Surrogate-model predictions (not first-principles results):

Formula	Space group	Method	Plasma energy [eV]
Ba₅Sr₁₅Si₁₂C₄	P4mm, #99	ML-DFT (r2SCAN)	1.23